ML-r²SCANh predicts that langasite-type La3Ga5GeO14 has an electronic permittivity of 3.60.
ML-HSE06 hybrid DFT gives BaO in Pm-3m, cubic an electronic permittivity of 4.27.
ML-HSE06 hybrid DFT gives AgIn5Se4Te4 in P-42m, tetragonal an electronic permittivity of 7.67.
ML-HSE06 hybrid DFT gives Ga2TiO5 in Pnma, orthorhombic an electronic permittivity of 4.19.
ML-r2SCAN meta-GGA gives Ca12PtV7O32 in P1 an electronic permittivity of 4.04.
ML-r2SCAN meta-GGA gives In8P2S9 in P3, trigonal an electronic permittivity of 6.00.
ML-r²SCANh predicts that BeGaAlSiAs4 in P-421m has an electronic permittivity of 9.3.
ML-r²SCANh gives GaPtO3 in C2/c, monoclinic an electronic permittivity of 6.81.
ML-HSE06 hybrid DFT gives Zn3Mn9O16 in P-4m2, tetragonal an electronic permittivity of 4.60.
ML-HSE06, on the structure from r²SCAN+U gives HfPO4 in P2/c, monoclinic an electronic permittivity of 3.46.
ML-HSE06 hybrid DFT predicts that Fr3Ge2Te3Pt6S10 in Amm2, orthorhombic has an electronic permittivity of 6.26.
ML-r2SCAN meta-GGA predicts that RbF in P63/mmc has an electronic permittivity by r2SCAN of 2.05.
ML-r2SCAN meta-GGA predicts that Ca4As2Te in I-42d has an electronic permittivity by r2SCAN of 7.77.
ML-HSE06 hybrid DFT gives Ba7ScW8O32 in P1, triclinic an electronic permittivity of 3.43.
ML-HSE06 hybrid DFT gives LiCuP2S6 in P42/m, tetragonal an electronic permittivity of 4.68.
ML-HSE06, on the structure from r²SCANh predicts that MgSnN2 in R-3m, rhombohedral has an electronic permittivity in HSE06 of 5.81.
ML-HSE06 hybrid DFT predicts that RaGe2O5 in Cmce has an electronic permittivity of 3.61.
ML-r2SCAN meta-GGA predicts that LiZn4As3 in R-3m, rhombohedral has an electronic permittivity of 13.4.
ML-r2SCAN meta-GGA predicts that Cs4Rb2Sn2S7 in P3 has an electronic permittivity by r2SCAN of 3.44.
ML-HSEsol gives B26P3 in Pnma, orthorhombic an electronic permittivity of 7.42.
ML-r²SCAN+U and HSE06 gives Sr4Mg5Mn6Cr5O30 in Cc, monoclinic an electronic permittivity of 4.79.
ML-r2SCAN meta-GGA gives Mg3GeSb4O13 in P31c, trigonal an electronic permittivity of 3.85.
ML-r2SCAN meta-GGA predicts that GaBN2 in P3m1, trigonal has an electronic permittivity by r2SCAN of 5.21.
ML-HSE06 hybrid DFT gives Sr3Be4As2PbO13 in R-3m, rhombohedral an electronic permittivity of 3.47.
ML-r2SCAN meta-GGA predicts that LuOCl in P4/nmm, tetragonal has an electronic permittivity of 3.93.
ML-r2SCAN meta-GGA predicts that chalcopyrite CuBS2 has an electronic permittivity by r2SCAN of 7.77.
ML-r²SCAN and r²SCAN+rVV10 gives C12H10MgO5S in C2/c, monoclinic an electronic permittivity of 2.96.
ML-HSE06 hybrid DFT gives KSnPbF7 in Pmc21, orthorhombic an electronic permittivity of 2.42.
ML-r2SCAN meta-GGA gives RaCoSF in P-1 an electronic permittivity of 6.69.
ML-r2SCAN meta-GGA predicts that HgZnSeS in I212121, orthorhombic has an electronic permittivity of 8.1.
ML-HSE06 hybrid DFT predicts that BiB2O4F in P-1, triclinic has an electronic permittivity of 3.29.
ML-r2SCAN meta-GGA predicts that BaHgTe2 in I-4, tetragonal has an electronic permittivity by r2SCAN of 8.5.